These calculated values have been blurred a little, so none is exact.

Note that the approximate r²SCAN energy of the interstitial configuration in the interior of the InP layer, measured from the primary interface site for the In0.5Al0.5As/InP(001) heterojunction with an interfacial Cu interstitial (sheet concentration of 1.43×10¹⁴ atoms/cm²) is about 0.0 eV.
The approximate r²SCAN prediction for the E_rel of the interface interstitial vs. the main interface site of the Si0.5Ge0.5/Ge(001) interface containing Br interstitials (sheet concentration of 1.55×10¹⁴ atoms/cm²) (remark: the alloy is an ordered stand-in) is 0.0 eV.
Entry for Mn substituting for Ga or In at the In0.5Ga0.5As/InP(001) interface (sheet concentration of 1.43×10¹⁴ atoms/cm²): approximate r²SCAN energy of the In-site substitutional defect in the first atomic layer on the InP side, relative to the primary interface site = 0.0 eV.
Our approximate r²SCAN estimate of the E_rel of the interface interstitial vs. the main interface site for O as an interstitial at the interface of Si0.5Ge0.5 on Si(001) (1.69×10¹⁴ per cm²) (remark: the alloy is an ordered stand-in) is 0.03 eV.
The approximate r²SCAN energy at the N site in bulk GaN relative to the main interface site for the In0.25Ga0.75N/GaN(0001) heterostructure with an interfacial N atom replaced by Sb (sheet concentration of 2.85×10¹⁴ atoms/cm²) is about 0.62 eV.
Next is iron incorporated on aluminum, gallium or indium sites at the interface between In0.5Al0.5As and the In0.5Ga0.5As(001) substrate (sheet concentration of 1.44×10¹⁴ atoms/cm²), where approximate r²SCAN puts the energy at the Ga site in bulk In0.5Ga0.5As relative to the main interface site at about 0.00 eV.
Going by approximate r²SCAN, the energy at the N site in bulk Al0.25Ga0.75N relative to the main interface site for P in place of N at the interface of Al0.25Ga0.75N on GaN(0001) (2.85×10¹⁴ per cm²) should be about 0.4 eV.
Next is S substituting for Ge or Si at the Si0.75Ge0.25/Si(110) heterointerface (sheet concentration of 1.19×10¹⁴ atoms/cm²) (remark: the alloy is an ordered stand-in), where approximate r²SCAN puts the energy difference, interstitial in the Si interior minus principal interface site at 0.21 eV.
Approximate r²SCAN predicts the ΔE (substituting for Si in Si atomic layer 3, relative to the main interface site) for B substituting for Ge or Si at the Si0.5Ge0.5/Si(110) heterointerface (sheet concentration of 1.19×10¹⁴ atoms/cm²) (remark: the alloy is an ordered stand-in) to be 0.13 eV.
For the energy difference, interstitial in the Ge interior minus principal interface site for Cu as an interstitial at the interface of GaAs on Ge(001) (1.55×10¹⁴ per cm²) (remark: another sort of site lies lower), the approximate r²SCAN value is 0.06 eV.
